# Surrogate-model predictions for real and hypothetical materials

We ran ML-r2SCAN+SOC on K6CaF8 (Fm-3m) and found that its spin-splitting energy ΔE (CB) is 0.0 meV. When Na2YTlCl6 (R3) is calculated with ML-r2SCAN+rVV10, the m*$_h$,∥c is 4.1 m_0. When Pt$_2$Se$_4$Te (R$\bar{3}$) is calculated with ML-r2SCAN+rVV10, the reflectance at 650 nm is 46.2 %. We ran ML-DFT (r2SCAN) on SrCoRuB2 (I-4m2) and found that its ε″ (interband, 1.5 eV) is 10.2. We ran ML-r2SCAN+rVV10 on WSeS (P-6m2) and found that its Poisson's ratio is 0.210. When InPt9Zn2 (P4/mmm) is calculated with ML-DFT (r2SCAN), the D(E$_F$) with spin-orbit interaction is 0.81 per eV per atom. We ran ML-DFT (r2SCAN) on F$_5$K$_2$PdRb (P4/mbm) and found that its effective mass of electrons along the crystallographic c axis is 19.8 m_0. When In$_3$K$_7$NbRh$_4$W$_7$ (C2/m) is calculated with ML-DFT (r2SCAN), the ε″ (interband, 5 eV) is 5.22.